Output of a DFT surrogate for real and hypothetical materials (not first-principles results):

According to ML-DFT (r2SCAN), a dilute solid solution of sulfur in iridium [Im-3m] has a solution energy E<sub>sol</sub> (elemental solute reference) of 2.80 eV.